Machine-learning estimates for known or invented materials.

## YHf2C3 [P-3m1]
ML-r²SCAN results
phonon-limited resistivity at 300 K: 13.6 μΩ cm

## CaCoGe [Pnma]
ML-PBEsol results
phonon-limited resistivity at 300 K: 82 μΩ cm

## LaPt2Mg2 [I4/mmm]
ML-PBEsol results
phonon-limited resistivity at 300 K: 17.1 μΩ cm

## La2FeNi9 [Immm]
ML-r²SCAN results
phonon-limited resistivity at 300 K: 27.8 μΩ cm

## Hf2Mo2N [P3m1]
ML-r²SCAN results
phonon-limited resistivity at 300 K: 23.9 μΩ cm

## ZrSn3N4 [Cmmm]
ML-r²SCAN results
phonon-limited resistivity at 300 K: 32.7 μΩ cm

## Ca2Sc6C [Fm-3m]
ML-r²SCAN results
phonon-limited resistivity at 300 K: 73 μΩ cm

## Ti2Ge [I4/mmm]
ML-r²SCAN results
phonon-limited resistivity at 300 K: 40.0 μΩ cm

## Rb4Te4As2PdPt3 [R3m]
ML-PBEsol+SOC results
phonon-limited resistivity at 300 K: 69 μΩ cm

## Dy4PdGa12 [Im-3m]
ML-r²SCAN results
phonon-limited resistivity at 300 K: 26.2 μΩ cm

## Ca3Rh4Ti4 [I-43m]
ML-PBEsol+SOC results
phonon-limited resistivity at 300 K: 112 μΩ cm

## Ba2CaLa3MgAu7 [Cmmm]
ML-r²SCAN results
phonon-limited resistivity at 300 K: 56 μΩ cm

## PdAg2Si2 [I4/mmm]
ML-r²SCAN results
phonon-limited resistivity at 300 K: 11.5 μΩ cm

## Ca5MnAl3Ga3 [I4/mmm]
ML-r²SCAN results
phonon-limited resistivity at 300 K: 66 μΩ cm

## Sr8RhZn2 [P3m1]
ML-PBEsol+SOC results
phonon-limited resistivity at 300 K: 66 μΩ cm

## Sc2Co3Si [P63/mmc]
ML-r²SCAN results
phonon-limited resistivity at 300 K: 46.3 μΩ cm

## Zn4Cu3Ag2Pd6Pt12 [Fmmm]
ML-r²SCAN results
phonon-limited resistivity at 300 K: 11.4 μΩ cm

## NbH2 [Fm-3m]
ML-r²SCAN results
phonon-limited resistivity at 300 K: 16.7 μΩ cm

## Bi3InO [Pm-3m]
ML-PBEsol results
phonon-limited resistivity at 300 K: 50 μΩ cm

## AuAs2 [Pnnm]
ML-r²SCAN results
phonon-limited resistivity at 300 K: 24.8 μΩ cm

## NaCa6In2Bi9 [P4mm]
ML-PBEsol results
phonon-limited resistivity at 300 K: 30.9 μΩ cm

## ScHfAu2N [P3m1]
ML-PBEsol results
phonon-limited resistivity at 300 K: 26.1 μΩ cm

## TiTa2Ge6 [C222]
ML-r²SCAN results
phonon-limited resistivity at 300 K: 22.7 μΩ cm

## Fe8Sn2B3 [Pmmn]
ML-PBEsol results
phonon-limited resistivity at 300 K: 57 μΩ cm

## YAg10Zn2 [Fmmm]
ML-r²SCAN results
phonon-limited resistivity at 300 K: 13.4 μΩ cm

## Ti6Nb4SnPC8 [P4/nmm]
ML-PBEsol results
phonon-limited resistivity at 300 K: 34.4 μΩ cm

## HfPd2Ni [Fm-3m]
ML-r²SCAN results
phonon-limited resistivity at 300 K: 13.8 μΩ cm

## SrZr5 [P6/mmm]
ML-r²SCAN results
phonon-limited resistivity at 300 K: 73 μΩ cm

## Os6OPb5 [P-62m]
ML-r²SCAN results
phonon-limited resistivity at 300 K: 69 μΩ cm

## TiTcC2 [P4/mmm]
ML-PBEsol+SOC results
phonon-limited resistivity at 300 K: 26.9 μΩ cm

## LaCu2GaGe [P4/nmm]
ML-PBEsol results
phonon-limited resistivity at 300 K: 17.8 μΩ cm

## Ba3In2Au10 [Cmcm]
ML-r²SCAN results
phonon-limited resistivity at 300 K: 62 μΩ cm